Estimated by a model fitted to DFT

Calculations on the Cd_{Sn}–Sn_{O} center in rutile tin dioxide (space group #136) with ML-DFT-HSE06 yield a complex binding energy (> 0 is attractive) for (Cd_{Sn}–Sn_{O})^•••• from Cd_{Sn}^× + Sn_{O}^•••• of 5.11 eV.

With estimated DFT-HSE06, we obtain for the Te_{O}–V_{Al} center in alpha-alumina a complex binding energy (> 0 is attractive) for (Te_{O}–V_{Al})^••• from Te_{O}^•• + V_{Al}^• of 7.31 eV.